{"compound": "intermetallic Y5Ag2Sn", "space_group": "I4/mcm, #140", "method": "ML-r2SCAN", "DOS(EF) [per eV per atom]": 0.95}
{"compound": "intermetallic HfCo6Zn6", "space_group": "Immm, #71", "method": "ML-r2SCAN", "spin polarization of the current [%]": 63}
{"compound": "intermetallic CoFe9Ga2", "space_group": "P4/mmm, #123", "method": "ML-r2SCAN", "spin polarisation at the Fermi level [%]": -38}
{"compound": "lithium silver hafnium telluride (LiAg3HfTe4)", "space_group": "P-43m, #215", "method": "ML-r2SCAN+rVV10", "hole DOS mass mdh [mₑ]": 1.68}